Surrogate-model predictions

At the ML-estimated r2SCAN+rVV10 level, rhombohedral trinickel diselenide (10$\bar{1}$1) deposited on cubic chromium(100) shows an ideal work of separation (W$_{sep}$) of 2.55 J/m^2. At the ML-estimated r2SCAN+rVV10 level, cubic platinum(110) deposited on orthorhombic Ba$_2$PdF$_6$(100) (remark: this method failed a lab check: work of separation) shows an ideal work of separation (W$_{sep}$) of 0.97 J/m^2. At the ML-estimated r2SCAN+rVV10 level, tetragonal indium(101) deposited on tetragonal Zr$_3$Te(100) shows an ideal work of separation (W$_{sep}$) of 2.18 J/m^2. According to ML-estimated r2SCAN+rVV10, cubic TmMg(110) deposited on tetragonal dimolybdenum boride (001) has an ideal work of separation (W$_{sep}$) of 3.48 J/m^2. At the ML-estimated r2SCAN+rVV10 level, tetragonal lanthanum fluorosulfide (001) deposited on tetragonal AlInP$_2$(001) [zincblende (100)] shows an ideal work of separation (W$_{sep}$) of 0.93 J/m^2. According to ML-estimated r2SCAN+rVV10, P63/mmc MoTe2(0001) on I-42d CuAlS2(101) has an ideal work of separation (W$_{sep}$) of 0.28 J/m^2. At the ML-estimated r2SCAN+rVV10 level, cubic niobium carbide (100) deposited on trigonal Zr$_5$Te$_6$(11$\bar{2}$0) shows an ideal work of separation (W$_{sep}$) of 1.65 J/m^2. According to ML-estimated r2SCAN+rVV10, a vanadium(110)/rutile-type germanium dioxide (100) stack (remark: this method failed a lab check: a work of adhesion's change between two substrates) has a separation work of 4.97 J/m^2. At the ML-estimated r2SCAN+rVV10 level, cubic vanadium(110) deposited on trigonal Ni$_2$In$_3$(10$\bar{1}$0) shows an ideal work of separation (W$_{sep}$) of 3.64 J/m^2. According to ML-estimated r2SCAN+rVV10, monoclinic Nb$_6$C$_5$(110) deposited on cubic MgAg(110) has an ideal work of separation (W$_{sep}$) of 2.47 J/m^2. At the ML-estimated r2SCAN+rVV10 level, orthorhombic dicalcium silicate (100) deposited on trigonal magnesium iodide (01$\bar{1}$1) shows an ideal work of separation (W$_{sep}$) of 0.96 J/m^2. At the ML-estimated r2SCAN+rVV10 level, cubic cesium(100) deposited on cubic LaRh$_2$(100) shows an ideal work of separation (W$_{sep}$) of 0.96 J/m^2. At the ML-estimated r2SCAN+rVV10 level, hexagonal Ta$_3$AlC$_2$(0001) deposited on hexagonal molybdenum phosphide (0001) shows an ideal work of separation (W$_{sep}$) of 6.34 J/m^2. According to ML-estimated r2SCAN+rVV10, tetragonal titanium diantimonide (101) deposited on hexagonal hafnium diboride (11$\bar{2}$0) has an ideal work of separation (W$_{sep}$) of 2.5 J/m^2. At the ML-estimated r2SCAN+rVV10 level, cubic palladium(110) deposited on orthorhombic germanium monosulfide (100) (remark: this method failed a lab check: work of separation) shows an ideal work of separation (W$_{sep}$) of 2.37 J/m^2. At the ML-estimated r2SCAN+rVV10 level, orthorhombic zinc monoantimonide (100) deposited on tetragonal neodymium oxychloride (001) shows an ideal work of separation (W$_{sep}$) of 0.28 J/m^2. According to ML-estimated r2SCAN+rVV10, cubic strontium manganite (111) deposited on rhombohedral lanthanum aluminate (0001) has an ideal work of separation (W$_{sep}$) of 1.99 J/m^2. According to ML-estimated r2SCAN+rVV10, P42/mnm MoO2(001) on Pm-3m TbHg(100) has an ideal work of separation (W$_{sep}$) of 3.76 J/m^2. At the ML-estimated r2SCAN+rVV10 level, P6/mmm SrPd5(10-10) on Cmcm TaB(010) shows an ideal work of separation (W$_{sep}$) of 4.95 J/m^2. At the ML-estimated r2SCAN+rVV10 level, tetragonal Zr$_3$Si(100) deposited on orthorhombic barium carbonate (101) (remark: this method failed a lab check: work of separation) shows an ideal work of separation (W$_{sep}$) of 1.24 J/m^2. According to ML-estimated r2SCAN+rVV10, a titanium(0001)/molybdenum mononitride (0001) stack (remark: this method has passed no lab check, and failed one on pairs that react) has a separation work of 5.88 J/m^2. At the ML-estimated r2SCAN+rVV10 level, Pmmn RuB2(001) on P42/mnm RuO2(101) shows an ideal work of separation (W$_{sep}$) of 3.14 J/m^2. At the ML-estimated r2SCAN+rVV10 level, cubic PaAs(100) deposited on cubic LiTl(111) shows an ideal work of separation (W$_{sep}$) of 1.24 J/m^2. At the ML-estimated r2SCAN+rVV10 level, tetragonal TiGa$_3$(112) deposited on orthorhombic Ru$_5$Si$_3$(010) shows an ideal work of separation (W$_{sep}$) of 3.65 J/m^2.